Estimated by a model fitted to DFT

{"compound": "c-BN", "system": "defect pair of a bromine-on-nitrogen substitution and a carbon-on-boron substitution", "method": "ML-HSE06", "remark": "shallow levels aren't counted", "(+/-) CTL above the VBM [eV]": 5.24}
{"compound": "InGaZnO4", "space_group": "P2/m, no. 10", "system": "defect pair of a hafnium-on-zinc substitution and a phosphorus-on-oxygen substitution, ordered alloy", "method": "ML-predicted HSE06", "remark": "shallow levels aren't counted", "(5+/3+) CTL above the VBM [eV]": 0.84}
{"compound": "monoclinic HfO2", "space_group": "P2_1/c, no. 14", "system": "defect pair of a silver-on-hafnium substitution and a lanthanum-on-hafnium substitution", "method": "estimated HSE06", "remark": "shallow levels aren't counted", "(3-/4-) CTL above the VBM [eV]": 2.39}
{"compound": "zinc blende GaAs", "space_group": "F-43m, no. 216", "system": "defect pair of a fluorine-on-arsenic substitution and a molybdenum-on-gallium substitution", "method": "ML-HSE06", "remark": "shallow levels aren't counted", "(+/0) CTL above the VBM [eV]": 0.82}